ML-r2SCAN+rVV10 and r2SCAN gives TiGeO₄ (space group Cmc2₁, orthorhombic) a hole polaron binding of 257 meV.
ML-r²SCAN gives MgSi₂B₁₂ (space group Aem2, orthorhombic) a hole polaron binding of 23.2 meV.
ML-r2SCAN+rVV10 and r2SCAN predicts that KNdSe₂ (space group R-3m, rhombohedral) has a hole polaron binding of 56 meV.
ML-r2SCAN+rVV10 and r2SCAN gives BaYPS (space group R3m, rhombohedral) a hole polaron binding of 44 meV.